Estimates, from a fitted model

# ML-estimated C44 [GPa]; ML-estimated Debye temperature [kelvins]; ML-estimated coefficient of linear thermal expansion [10⁻⁶ K⁻¹]
Ho2Zr2O7, 90 516 8.8
CsKF2, 9 230 32.9
Cl6PbPt, 13 150 26.1
OS0.7708Se0.0492, 6.3 219 27.1
Sc0.84V0.16N0.86O0.13, 120 686 8.5
In0.95Bi0.05, 9 117 26.4
Lu2MgMnGa2Se8, 23 222 10.0
TaNbW, 70 291 6.0